These calculated values have been blurred a little, so none is exact

Task: estimate the approximate HSE06 result for the Nb-on-Hf substitution and In at a site normally held by Hf side by side in monoclinic HfO2 (remark: the host may rearrange around In_Hf(+1)).
Answer: binding energy for E_F pinned at the host's own trapped hole's level 0.04 eV